Output of a DFT surrogate

Compound & Symmetry & Functional & Estimated band gap [eV] \\
\hline
La3 Rh2 Y1 & P6/mmm, no. 191 & ML-r²SCAN & 0.0 \\